Estimated by a model fitted to DFT

## BAs(110) (F-43m) covered by NbAu2(11-20) (P6/mmm)
surrogate r2SCAN+rVV10 results
remark: this method failed a lab check: work of separation
work of separation (WoS): 2.43 J/m2